Estimated by a model fitted to DFT

ML-predicted HSE06 hybrid DFT gives the O_{i}–Mn_{i} pair in Si a binding energy (positive = bound) for Mn_{i}⁺¹ + O_{i}⁰ -> (Mn_{i}-O_{i})⁺¹ of 0.83 eV.